Approximate values from a learned model for known or invented materials:

We ran ML-r2SCAN+rVV10 on amorphous Hf88Ag12 oxide (remark: a learned potential made the glass) and found that its density is 9.50 g/cm³.

When amorphous Ni65La22Mg13 oxide is calculated with ML-r2SCAN+rVV10 (remark: a learned potential made the glass), the density is 5.69 g/cm³.

When amorphous Y39B34Si27 oxynitride with 30% N is calculated with ML-r2SCAN+rVV10 (remark: a learned potential made the glass), the density is 3.73 g/cm³.

When Si0.7Hf0.3O1.505N0.33 glass is calculated with ML-r2SCAN+rVV10 (remark: a learned potential made the glass), the density is 4.46 g/cm³.

When amorphous Zr79Al21 oxynitride with 6% N is calculated with ML-r2SCAN+rVV10 (remark: a learned potential made the glass), the density is 5.13 g/cm³.

We ran ML-r2SCAN+rVV10 on Ag7Ge29Te64 glass (at.%) (remark: a learned potential made the glass) and found that its density is 5.76 g/cm³.

We ran ML-r2SCAN+rVV10 on amorphous Bi52Ge30Te18 oxide (remark: a learned potential made the glass) and found that its density is 6.91 g/cm³.

We ran ML-r2SCAN+rVV10 on Ge9Sb31S60 glass (at.%) (remark: a learned potential made the glass) and found that its density is 3.76 g/cm³.

We ran ML-r2SCAN+rVV10 on amorphous Hf87Ta8P5 oxide (remark: a learned potential made the glass) and found that its density is 8.97 g/cm³.

We ran ML-DFT-r2SCAN on glassy Zr36Ti21Ni11Si32 (at.%) (remark: a learned potential made the glass) and found that its density is 5.61 g/cm³.

When Al0.51Si0.49O1.062N0.455 glass is calculated with ML-r2SCAN+rVV10 (remark: a learned potential made the glass), the density is 2.90 g/cm³.

When amorphous Ti69Fe31 oxide is calculated with ML-r2SCAN+rVV10 (remark: a learned potential made the glass), the density is 4.23 g/cm³.

We ran ML-r2SCAN+rVV10 on (HfO2)0.9(WO3)0.1 glass (remark: a learned potential made the glass) and found that its density is 9.00 g/cm³.

When Nb34Si51Se15 glass (at.%) is calculated with ML-r2SCAN+rVV10 (remark: a learned potential made the glass), the density is 5.37 g/cm³.

We ran ML-r2SCAN+rVV10 on Ba10Te33Se57 glass (at.%) (remark: a learned potential made the glass) and found that its density is 5.08 g/cm³.

When glassy Zr49Mo18Ge10B23 (at.%) is calculated with ML-DFT-r2SCAN (remark: a learned potential made the glass), the density is 6.87 g/cm³.